Properties predicted by machine learning for real and hypothetical materials:

[ML-r2SCAN] triclinic RbNbO₃: average elastic wave velocity vm = 2.39 km/s
[ML-r2SCAN] tetragonal Sc₄Zn₂P (space group I4/mmm, No. 139): average elastic wave velocity vm = 3.61 km/s
[ML-r2SCAN] Sc2IrPd (space group Immm): average elastic wave velocity vm = 2.60 km/s
[ML-r2SCAN] trigonal Sc₃TiP₂Ga₂ (space group P3m1, No. 156): average elastic wave velocity vm = 4.15 km/s